Estimates, from a fitted model

Columns: ML-estimated thermal conductivity [W/(m K)]; ML-estimated volume per atom [Å³]
CeLi2As2 is 3.69, 21.0
Rb3As2In is 0.94, 37.3
FeZnTa4O12 is 2.56, 11.51
La2Cs7Cl13 is 0.62, 40.5
F4LiLu0.4Y0.6 is 4.26, 11.81
SrHfAs is 7.1, 25.6
F13Hf2Li5 is 2.63, 10.94
Na2In8Se13 is 1.27, 27.7
Nb2ErLi2RbO8 is 1.37, 13.78
CsCuI2 is 0.437, 38.9
Gd0.13Nd0.87AlO3 is 5.2, 10.72
Ti2CuO5 is 3.76, 10.75
CoTiAs is 10.1, 13.64
TlKS is 0.96, 30.7
Bi6SnMg3Te13Se4 is 0.57, 30.7
HfMn2Bi2 is 3.39, 22.7
Mg2Ge0.56Si0.44 is 4.02, 21.5
GaNbCaO5 (P2_1/c) is 2.45, 12.69
CoH12Br2O6 (C2/m) is 1.66, 10.53
Ga0.973Te0.94S0.06 is 4.96, 29.6
CuSbOCl2 is 0.86, 19.77
BClO (Pmmn) is 7.3, 17.95
In1.7Ga0.3AlSb3 is 3.71, 31.6
ZnLaRbS3 (Cmcm) is 1.18, 27.2
OsNiP6 is 12.1, 15.15
Cs2Zn3S4 is 1.09, 25.8
Ba0.9Sr0.1ZrO3 is 4.86, 14.71
Ag3NbS3.81Te0.19 is 0.78, 25.2
Rb7Pt3I19 is 0.56, 39.6
CuF is 2.26, 13.38
Ca0.3Sr0.7F2 is 3.68, 15.33
TaAsRh is 4.92, 15.12